| Crystal | Symmetry | Theory | Predicted band gap with spin-orbit coupling [eV] |
|---|---|---|---|
| orthorhombic YHfV10 | Pmmm | ML-r²SCAN | 0.0 |
| Na4YSb3Se8 | R-3m | ML-r²SCAN | 1.2 |
| Fe2Ge3Mo2O14 | P-1 | ML-HSE06 | 1.6 |
| cubic LiLaBaSn | F-43m | ML-r²SCAN | 0.0 |
| Ra2CaSn6S9 | P-1 | ML-r²SCAN+rVV10 | 1.4 |
| orthorhombic Ga16Cu2H32SIN4 | C222_1 | ML-r²SCAN+rVV10 | 0.9 |
| cubic K2SbTaSe6 | Fm-3m | ML-HSE06 | 0.2 |
| NaTlF4 | P3 | ML-HSE06 | 4.3 |
| orthorhombic LuIrAl | Pnma | ML-r²SCAN | 0.0 |
| cubic HfCr4Al | F-43m | ML-r²SCAN | 0.0 |
| rhombohedral MnIn4Ga4Fe2Ni2 | R-3m | ML-r²SCAN | 0.0 |
| K3ZnB5O10 | P21/c | ML-HSE06 | 6.2 |
| rhombohedral RhScPt2 | R3m | ML-r²SCAN | 0.0 |
| monoclinic SbOBr3 | P2_1/m | ML-HSE06 | 2.5 |
| cubic RaBaGaSbO6 | F-43m | ML-HSE06 | 2.0 |
| monoclinic La2ZrAl4Fe16 | C2/c | ML-r²SCAN | 0.0 |
| orthorhombic FeIrGe | Pnma | ML-r²SCAN | 0.0 |
| tetragonal Nb2S | P4/nmm | ML-r²SCAN+rVV10 | 0.0 |
| orthorhombic Sc4N3As | Cmmm | ML-r²SCAN | 0.0 |
| tetragonal La2ZnAl3 | P4_2 | ML-r²SCAN | 0.0 |
| rhombohedral BaAu4Zn2Al | R-3m | ML-r²SCAN | 0.0 |
| BiTiO4 | P-1 | ML-HSE06 | 2.1 |
| orthorhombic Ga6As2Pd4Pt9 | Cmmm | ML-r²SCAN | 0.0 |
| tetragonal P8S5O15 | P-42_1c | ML-HSE06 | 5.1 |